Machine-learning estimates, not calculations

We ran ML-estimated r2SCAN+rVV10 on cubic Bi2Ru2O7(100) on top of cubic MgCu2(100) and found that its work of separation is 3.3 J/m².

When cubic PrPt2(110) on top of cubic TmTl(100) is calculated with ML-estimated r2SCAN+rVV10, the work of separation is 3.5 J/m².

We ran ML-estimated r2SCAN+rVV10 on hexagonal CoSn(10-10) on top of orthorhombic Ni2Si(101) and found that its work of separation is 3.1 J/m².

We ran ML-estimated r2SCAN+rVV10 on orthorhombic LaRh(111) on top of rhombohedral Al4C3(0001) (remark: this method failed a lab check: work of separation) and found that its work of separation is 1.4 J/m².

When monoclinic ZrMo2O8(20-1) on top of hexagonal AcCl3(10-10) is calculated with ML-estimated r2SCAN+rVV10, the work of separation is 0.8 J/m².

We ran ML-estimated r2SCAN+rVV10 on cubic ScSe(100) on top of cubic LiZnP(110) (remark: this method failed a lab check: work of separation) and found that its work of separation is 0.9 J/m².

When cubic HoTl(110) on top of tetragonal IrO2(110) is calculated with ML-estimated r2SCAN+rVV10, the work of separation is 4.2 J/m².

When Fm-3m Ag(110) on Fd-3m Mg2GeO4(110) is calculated with ML-estimated r2SCAN+rVV10 (remark: this method failed a lab check: work of separation), the work of separation is 1.4 J/m².

We ran ML-estimated r2SCAN+rVV10 on cubic YPt2(110) on top of tetragonal RbAgO(110) (remark: this method failed a lab check: work of separation) and found that its work of separation is 1 J/m².

We ran ML-estimated r2SCAN+rVV10 on trigonal Ta2C(01-11) on top of orthorhombic LaRh(111) and found that its work of separation is 2.9 J/m².

We ran ML-estimated r2SCAN+rVV10 on trigonal Si3N4(10-10) on top of monoclinic BiO2(100) and found that its work of separation is 1.9 J/m².

We ran ML-estimated r2SCAN+rVV10 on trigonal Ta2C(10-10) on top of rhombohedral Mo3Te4(10-11) and found that its work of separation is 2.5 J/m².